Estimated by a model fitted to DFT

| crystal | theory | remark | work of separation [J/m²] |
|---|---|---|---|
| hexagonal La (0001)/monoclinic SrNb2O6 (101) | surrogate r2SCAN+rVV10 | this method failed a lab check: work of separation | 1.8 |
| orthorhombic BaAg2 (011)/orthorhombic Ag3Sn (021) | surrogate r2SCAN+rVV10 | - | 1.4 |
| rhombohedral RbSmS2 (0001)/tetragonal BaWO4 (101) | surrogate r2SCAN+rVV10 | - | 0.6 |
| A15 Nb3Te (111)/trigonal BaMg2P2 (0001) | surrogate r2SCAN+rVV10 | this method failed a lab check: work of separation | 2.5 |
| tetragonal Ir3Si (110)/rhombohedral Ag3AsSe3 (11-20) | surrogate r2SCAN+rVV10 | this method failed a lab check: work of separation | 2.3 |
| TaN (11-20) (P-6m2)/trigonal GaPO4 (10-10) | surrogate r2SCAN+rVV10 | this method failed a lab check: work of separation | 1.8 |
| hexagonal Ni3N (10-11)/tetragonal TiSb2 (110) | surrogate r2SCAN+rVV10 | - | 3.3 |
| cubic ZrRh3 (100)/fcc Ag (110) | surrogate r2SCAN+rVV10 | - | 3.1 |